Output of a DFT surrogate for materials that may not exist (not simulated directly)

1. β-(In$_{x}$Ga$_{1-x}$)$_{2}$O$_{3}$ (x = 0.125)/β-(Al$_{x}$Ga$_{1-x}$)$_{2}$O$_{3}$ (x = 0.75) heterostructure, pseudomorphic on β-Ga$_{2}$O$_{3}$(001): an ML model of a dielectric-dependent hybrid + spin-orbit coupling (remark: this method failed a lab check) VBM of β-In$_{0.25}$Ga$_{1.75}$O$_{3}$ relative to β-Al$_{1.5}$Ga$_{0.5}$O$_{3}$ 0.3 eV
2. trigonal Be$_{4}$CdTe$_{5}$ (P3m1): ML-r²SCAN and r²SCAN+rVV10 static ε$_{r}$ 9
3. Pt3Sn(111) on VN(001) (rock salt structure): ML-r²SCAN+rVV10 (remark: this method failed a lab check) interfacial work of separation 1.8 J/m²
4. PdPt6Zn2 (C2/m), Zn and Pd on each other's sites, charge: 0: ML-DFT (r2SCAN) antisite pair formation energy (nearby sites) 0.0 eV